Estimates for ideal, clean interfaces

Crystal; Method; Remark; Work of separation [J/m²]
CrB-type TaB (010)/orthorhombic TiSi (210) junction; ML-r2SCAN+rVV10; -; 4.15
cubic HfN (100)/cubic ZrC (100) junction; ML-r2SCAN+rVV10; -; 4.55
Pnma Ni2Si(100) on I4/mcm Nb5Si3(100); ML-r2SCAN+rVV10; -; 4.32
cubic Ni3Ge (110)/fcc Rh (111) junction; ML-r2SCAN+rVV10; -; 4.44
hexagonal NbN (10-10)/orthorhombic Ru2Si (010) junction; ML-r2SCAN+rVV10; -; 3.03
P42/nmc Nb4O5(101) on I222 Ag2BaSnS4(010); ML-r2SCAN+rVV10; this method failed a lab check: work of separation; 1.92
cubic FeCo (110)/perovskite LaLuO3 (100) junction; ML-r2SCAN+rVV10; this method failed a lab check: work of separation; 1.72
tetragonal Zr3Si (110)/α-SnWO4 (010) junction; ML-r2SCAN+rVV10; this method failed a lab check: work of separation; 2.41
η′-Cu6Sn5 (100)/spinel ZnAl2S4 (110) junction; ML-r2SCAN+rVV10; this method failed a lab check: work of separation; 0.84
rutile IrO2 (101)/cubic GaP (100) junction; ML-r2SCAN+rVV10; this method failed a lab check: work of separation; 2.2
orthorhombic Pd3B (001)/cubic MgPd (110) junction; ML-r2SCAN+rVV10; -; 3.02
Fm-3m TaC(100) on Cmcm Nb2B3(010); ML-r2SCAN+rVV10; -; 5.37